Calculated results with some random noise added

1. gallium arsenide (GaAs), phosphorus hopping between interstitial positions, charge state -1: approximate HSE06 migration barrier (in all three dimensions) 0.74 eV
2. 4H-silicon carbide, beryllium on the silicon site next to nitrogen on the carbon site: approximate HSE06 binding energy (positive if they attract) (Be_Si(-1) + N_C(+1) → Be_Si–N_C(0)) 1.18 eV